# Approximate values from a learned model (not calculations)

TaMnAlGeSe6 in R3m, rhombohedral; ML-r2SCAN+rVV10; predicted band gap 0.00 eV